{"compound": "monolayer PdS2 on Au(111)", "method": "ML-r2SCAN+rVV10 with HSE06 band edges", "remark": "this method failed a lab check", "barrier height ΦBn [eV]": 0.59}
{"compound": "ML PtTe2 supported on Ru(11-20)", "method": "ML-r2SCAN+rVV10 with HSE06 band edges", "remark": "this method failed a lab check", "barrier height ΦBn [eV]": 1.21}